# Learned estimates of DFT results for materials that may not exist (not calculations)

- Si0.125Ge0.875/Zn0.8125Cd0.1875S0.5625Se0.4375 on Ge(110): ML-HSE06 + spin-orbit coupling estimated band gap E_g of Zn₀.₈₁₂₅Cd₀.₁₈₇₅S₀.₅₆₂₅Se₀.₄₃₇₅ 2.40 eV
- GaAs/GaPSb (Sb fraction 0.3125) interface, (110) orientation, at the in-plane lattice constant of Si: ML-HSE06 + spin-orbit coupling estimated band gap E_g of GaP₀.₆₈₇₅Sb₀.₃₁₂₅ 0.78 eV
- InAs/GaAsP (P fraction 0.3125) interface, (001) orientation, at the in-plane lattice constant of GaAs₀.₁₂₅P₀.₈₇₅: ML-HSE06 + spin-orbit coupling estimated band gap E_g of GaAs₀.₆₈₇₅P₀.₃₁₂₅ 1.75 eV
- SiGe (Ge fraction 0.53125)/AlGaAs (Al fraction 0.0625) interface, (001) orientation, at the in-plane lattice constant of GaP: ML-HSE06 + spin-orbit coupling estimated band gap E_g of Al₀.₀₆₂₅Ga₀.₉₃₇₅As 1.36 eV
- AlGaSb (Al fraction 0.4375)/In₀.₁₂₅Al₀.₆₂₅Ga₀.₂₅As₀.₅Sb₀.₅ interface, (001) orientation, at the in-plane lattice constant of InP: ML-HSE06 + spin-orbit coupling estimated band gap E_g of In₀.₁₂₅Al₀.₆₂₅Ga₀.₂₅As₀.₅Sb₀.₅ 1.49 eV
- In0.1875Al0.625Ga0.1875N/GaN on AlN(0001): ML-HSE06 + spin-orbit coupling estimated band gap E_g of GaN 3.23 eV
- AlP/InGaP (In fraction 0.0625) interface, (110) orientation, at the in-plane lattice constant of GaAs: ML-HSE06 + spin-orbit coupling estimated band gap E_g of In₀.₀₆₂₅Ga₀.₉₃₇₅P 1.73 eV
- InAsP (P fraction 0.0625)/GaAsSb (Sb fraction 0.1875) interface, (001) orientation, at the in-plane lattice constant of GaAs₀.₇₅Sb₀.₂₅: ML-HSE06 + spin-orbit coupling estimated band gap E_g of GaAs₀.₈₁₂₅Sb₀.₁₈₇₅ 0.87 eV
- In₀.₅Al₀.₁₈₇₅Ga₀.₃₁₂₅As/Hg₀.₁₈₇₅Zn₀.₃₇₅Mg₀.₄₃₇₅S interface, (110) orientation, at the in-plane lattice constant of InP: ML-HSE06 + spin-orbit coupling estimated band gap E_g of Hg₀.₁₈₇₅Zn₀.₃₇₅Mg₀.₄₃₇₅S 2.19 eV
- InGaAs (In fraction 0.6875)/In₀.₃₁₂₅Al₀.₆₈₇₅As₀.₂₅P₀.₇₅ interface, (001) orientation, at the in-plane lattice constant of GaAs: ML-HSE06 + spin-orbit coupling estimated band gap E_g of In₀.₃₁₂₅Al₀.₆₈₇₅As₀.₂₅P₀.₇₅ 2.05 eV
- In₀.₅₆₂₅Al₀.₁₂₅Ga₀.₃₁₂₅P/Hg₀.₃₇₅Zn₀.₅Cd₀.₁₂₅S interface, (001) orientation, at the in-plane lattice constant of InP: ML-HSE06 + spin-orbit coupling estimated band gap E_g of Hg₀.₃₇₅Zn₀.₅Cd₀.₁₂₅S 1.43 eV
- In₀.₀₆₂₅Al₀.₃₁₂₅Ga₀.₆₂₅As₀.₂₅P₀.₇₅/In₀.₆₂₅Al₀.₂₅Ga₀.₁₂₅As interface, (001) orientation, at the in-plane lattice constant of In₀.₅Al₀.₅As: ML-HSE06 + spin-orbit coupling estimated band gap E_g of In₀.₆₂₅Al₀.₂₅Ga₀.₁₂₅As 0.93 eV
- InAsP (P fraction 0.25)/InAs interface, (001) orientation, at the in-plane lattice constant of InP: ML-HSE06 + spin-orbit coupling estimated band gap E_g of InAs 0.339 eV
- In₀.₄₃₇₅Ga₀.₅₆₂₅As₀.₆₂₅Sb₀.₃₇₅/GaAsSb (Sb fraction 0.5) interface, (001) orientation, at the in-plane lattice constant of InAs: ML-HSE06 + spin-orbit coupling estimated band gap E_g of GaAs₀.₅Sb₀.₅ 0.370 eV
- AlGaP (Al fraction 0.75)/AlP interface, (110) orientation, at the in-plane lattice constant of InAs: ML-HSE06 + spin-orbit coupling estimated band gap E_g of AlP 0.84 eV
- GaAsP (P fraction 0.1875)/AlGaAs (Al fraction 0.375) interface, (001) orientation, at the in-plane lattice constant of AlP: ML-HSE06 + spin-orbit coupling estimated band gap E_g of Al₀.₃₇₅Ga₀.₆₂₅As 1.63 eV
- ZnO/InAlN (In fraction 0.25) interface, (0001) orientation, at the in-plane lattice constant of Al₀.₈₁₂₅Ga₀.₁₈₇₅N: ML-HSE06 + spin-orbit coupling estimated band gap E_g of In₀.₂₅Al₀.₇₅N 3.12 eV
- In₀.₉₃₇₅Al₀.₀₆₂₅As₀.₅P₀.₅/InGaAs (In fraction 0.75) interface, (001) orientation, at the in-plane lattice constant of InAs: ML-HSE06 + spin-orbit coupling estimated band gap E_g of In₀.₇₅Ga₀.₂₅As 0.280 eV
- In₀.₁₂₅Ga₀.₈₇₅As₀.₁₈₇₅Sb₀.₈₁₂₅/AlAsSb (Sb fraction 0.75) interface, (110) orientation, at the in-plane lattice constant of GaSb: ML-HSE06 + spin-orbit coupling estimated band gap E_g of AlAs₀.₂₅Sb₀.₇₅ 1.49 eV
- InGaAs (In fraction 0.3125)/AlAsSb (Sb fraction 0.8125) interface, (001) orientation, at the in-plane lattice constant of Cd₀.₃₁₂₅Mg₀.₆₈₇₅S₀.₁₈₇₅Te₀.₈₁₂₅: ML-HSE06 + spin-orbit coupling estimated band gap E_g of AlAs₀.₁₈₇₅Sb₀.₈₁₂₅ 1.22 eV
- AlGaSb (Al fraction 0.5625)/InPSb (Sb fraction 0.1875) interface, (001) orientation, at the in-plane lattice constant of GaSb: ML-HSE06 + spin-orbit coupling estimated band gap E_g of InP₀.₈₁₂₅Sb₀.₁₈₇₅ 0.622 eV
- AlGaAs (Al fraction 0.25)/GaAs interface, (001) orientation, at the in-plane lattice constant of In₀.₀₆₂₅Al₀.₉₃₇₅As₀.₅P₀.₅: ML-HSE06 + spin-orbit coupling estimated band gap E_g of GaAs 1.36 eV
- InGaAs (In fraction 0.5625)/Hg₀.₄₃₇₅Zn₀.₅₆₂₅S₀.₄₃₇₅Se₀.₅₆₂₅ interface, (001) orientation, at the in-plane lattice constant of AlAs: ML-HSE06 + spin-orbit coupling estimated band gap E_g of Hg₀.₄₃₇₅Zn₀.₅₆₂₅S₀.₄₃₇₅Se₀.₅₆₂₅ 1.26 eV
- In₀.₈₁₂₅Ga₀.₁₈₇₅As₀.₈₁₂₅Sb₀.₁₈₇₅/InSb interface, (110) orientation, at the in-plane lattice constant of GaAs: ML-HSE06 + spin-orbit coupling estimated band gap E_g of InSb 0.080 eV
- ZnCdSe (Zn fraction 0.6875)/Hg₀.₁₈₇₅Zn₀.₅₆₂₅Mg₀.₂₅Se interface, (001) orientation, at the in-plane lattice constant of InP: ML-HSE06 + spin-orbit coupling estimated band gap E_g of Hg₀.₁₈₇₅Zn₀.₅₆₂₅Mg₀.₂₅Se 1.80 eV
- InGaAs (In fraction 0.1875)/InGaAs (In fraction 0.0625) interface, (001) orientation, at the in-plane lattice constant of In₀.₇₅Al₀.₂₅As₀.₁₈₇₅P₀.₈₁₂₅: ML-HSE06 + spin-orbit coupling estimated band gap E_g of In₀.₀₆₂₅Ga₀.₉₃₇₅As 0.81 eV
- GaAsSb (Sb fraction 0.25)/AlGaAs (Al fraction 0.8125) interface, (001) orientation, at the in-plane lattice constant of GaAs: ML-HSE06 + spin-orbit coupling estimated band gap E_g of Al₀.₈₁₂₅Ga₀.₁₈₇₅As 1.97 eV
- In0.3125Ga0.6875As/In0.625Al0.3125Ga0.0625As0.6875P0.3125 on In0.125Ga0.875As(001): ML-HSE06 + spin-orbit coupling estimated band gap E_g of In₀.₆₂₅Al₀.₃₁₂₅Ga₀.₀₆₂₅As₀.₆₈₇₅P₀.₃₁₂₅ 1.39 eV
- InGaAs (In fraction 0.5)/AlAs interface, (001) orientation, at the in-plane lattice constant of GaAs: ML-HSE06 + spin-orbit coupling estimated band gap E_g of AlAs 1.97 eV
- AlAsSb (Sb fraction 0.3125)/In₀.₅Ga₀.₅As₀.₇₅P₀.₂₅ interface, (001) orientation, at the in-plane lattice constant of InP: ML-HSE06 + spin-orbit coupling estimated band gap E_g of In₀.₅Ga₀.₅As₀.₇₅P₀.₂₅ 0.84 eV
- Zn0.8125Cd0.1875S0.625Te0.375/GaAs0.0625Sb0.9375 on InP(001): ML-HSE06 + spin-orbit coupling estimated band gap E_g of GaAs₀.₀₆₂₅Sb₀.₉₃₇₅ 0.67 eV
- InAlAs (In fraction 0.6875)/AlGaSb (Al fraction 0.8125) interface, (001) orientation, at the in-plane lattice constant of InP: ML-HSE06 + spin-orbit coupling estimated band gap E_g of Al₀.₈₁₂₅Ga₀.₁₈₇₅Sb 1.00 eV